# Estimates from a network trained on simulations for possibly hypothetical materials (not simulated directly)

According to ML-r2SCAN, rhombohedral YLaO3 (space group R-3) has an ε(0) of 18.2.